Q: What does ML-r2SCAN+rVV10 give for melt-quenched amorphous NbTiTaOx (Nb:Ti:Ta = 46:35:19) (remark: a learned potential made the glass)?
A: The formation energy is -3.02 eV/atom.

Q: What does ML-r2SCAN+rVV10 give for melt-quenched amorphous Si–Te–Se (23 at.% Si, 16 at.% Te and 61 at.% Se) (remark: a learned potential made the glass)?
A: The formation energy is -0.25 eV/atom.

Task: estimate the ML-r2SCAN+rVV10 result for melt-quenched amorphous ZnBInOx (Zn:B:In = 59:31:10) (remark: a learned potential made the glass).
Answer: formation energy -1.95 eV/atom

Q: What does ML-r2SCAN+rVV10 give for melt-quenched amorphous Sn–As–Te–Se (18 at.% Sn, 29 at.% As, 25 at.% Te and 28 at.% Se) (remark: a learned potential made the glass)?
A: The formation energy is -0.06 eV/atom.